Calculated results with some random noise added

At the approximate HSE06 level, a single O vacancy as a nearest neighbour of the O vacancy in InGaZnO4 (P2/m) (an ordered alloy) shows a +2/0 level, VBM-referenced of 2.9 eV.